the cubic TiW(111) [bcc (111)]/monoclinic ScAl3N4(010) [wurtzite (11-20)] interface was studied in ML-r²SCAN+rVV10 (remark: this method failed a lab check), where its work of separation equals 2.8 J/m².

Within ML-r²SCAN+D3, melt-quenched amorphous germanium-antimony-sulfur (41 at.% Ge, 21 at.% Sb and 38 at.% S) (remark: a learned potential made the glass) is found to have a predicted gap without tail states of 1.3 eV.

amorphous Si55Zr28Li17 oxide was studied in ML-r²SCAN+rVV10 (remark: a learned potential made the glass), where its Young's modulus equals 78 GPa.

As on the Y site in LiYRuH6 [F-43m] (Δμ at the growth limit of lowest defect ΔH_f) was studied in ML-r²SCAN with HSE06 band edges (remark: further charges may be stable), where its formation energy with Fermi level in mid gap equals 2.6 eV.